the Ba0.5Sr0.5Sn0.25Ge0.75O3/Ba0.5Sr0.5Sn0.25Ti0.75O3 heterojunction (substrate: BaSnO3(001)) was studied in an ML model of a dielectric-dependent hybrid+SOC (remark: this method failed a lab check), where its hole barrier from the first layer into the second equals 0.1 eV. the β-Al0.5In0.25Ga1.25O3/β-Ga0.75Al1.25O3 heterojunction (substrate: β-AlIn0.25Ga0.75O3(010)) was studied in an ML model of a dielectric-dependent hybrid+SOC (remark: this method failed a lab check), where its hole barrier from the first layer into the second equals 0.2 eV.